Estimated by a model fitted to DFT

compound, symmetry, case, functional, remark, result
MgO, Fm-3m, C on O's site next to interstitial Co, estimated HSE06, shallow levels aren't counted, transition level below conduction band (+7/+6) 6.35 eV
bixbyite indium sesquioxide, "Ia-3, No. 206", Ga substituting for O neighboring Cd substituting for In, ML-estimated HSE06, -, binding energy (positive if they attract) (Cd_In(-1) + Ga_O(+5) → Cd_In–Ga_O(+4)) 2.85 eV
cubic Y2O3, Ia-3, Sb on Y's site next to a vacancy of O, ML-predicted HSE06, -, binding energy (positive if they attract) (between neutral defects) 1.29 eV
germanium (Ge), -, Mn interstitial neighboring a B substitutional, ML-estimated HSE06, shallow levels aren't counted, transition level above valence band (+1/0) 0.47 eV
zinc-blende SiGe, -, "native Si interstitial neighboring a Na interstitial, ordered mixed crystal", estimated HSE06, -, binding energy (positive if they attract) (Na_i(+1) + Si_i(+2) → Na_i–Si_i(+3)) -0.37 eV
monoclinic ZrO2, P21/c, Zn on Zr's site next to interstitial H, estimated HSE06, shallow levels aren't counted, transition level below conduction band (+1/-1) 4.23 eV
indium gallium zinc oxide (InGaZnO4), "P2/m, No. 10", "In-site vacancy neighboring Be substituting for Ga, ordered mixed crystal", estimated HSE06, -, binding energy (positive if they attract) (between neutral defects) 0.7 eV
elemental silicon (Si), -, Co interstitial neighboring a Cl interstitial, surrogate HSE06, -, binding energy (positive if they attract) (Cl_i(0) + Co_i(+1) → Cl_i–Co_i(+1)) 0.5 eV
alpha-quartz silicon(IV) oxide, "P3221, No. 154", Ca substituting for Si neighboring C substituting for O, ML-predicted HSE06, shallow levels aren't counted, transition level above valence band (+1/0) 3.9 eV
m-hafnium dioxide, -, Li interstitial neighboring a H interstitial, ML-predicted HSE06, shallow levels aren't counted, transition level above valence band (0/-2) 5.69 eV
zircon-type hafnium(IV) silicate, -, Ti substituting for Si neighboring S substituting for O, ML-HSE06, -, binding energy (positive if they attract) (between neutral defects) 0.32 eV
GaSb, F-43m, "vanadium migration by the interstitial mechanism, zinc-blende, charge +2", ML-predicted r2SCAN, -, migration barrier 1.15 eV
aluminium oxide (Al2O3), "C2/m, No. 12", "diffusion of interstitial Cu, θ-phase, charge state +2", estimated r2SCAN, -, migration barrier 0.31 eV
rutile tin(IV) oxide, -, Mg substituting for Sn neighboring Ag substituting for Sn, estimated HSE06, shallow levels aren't counted, transition level below conduction band (-1/-2) 1.3 eV
gallium monoarsenide (GaAs), -, F interstitial neighboring an As-site vacancy, ML-estimated HSE06, -, binding energy (positive if they attract) (v_As(-1) + F_i(-1) → v_As–F_i(-2)) 0.83 eV
4H-carborundum, -, Si-on-C antisite defect neighboring Na substituting for C, estimated HSE06, shallow levels aren't counted, transition level above valence band (-1/-2) 2.54 eV